Values estimated by a neural network for real and hypothetical materials (not calculations).

## Ba5GaAl5 intermetallic [#187]
ML-r2SCAN results
volume-specific absorption cross-section σ_abs/V of a small sphere in H₂O (400–700 nm): 17.1 μm²/μm³